Properties predicted by machine learning for known or invented materials (not first-principles results).

ML-r2SCAN+rVV10 predicts that amorphous La-Al-Ti-O (cation ratio La:Al:Ti = 83:9:8) (remark: a learned potential made the glass) has a density of 5.91 g/cm³.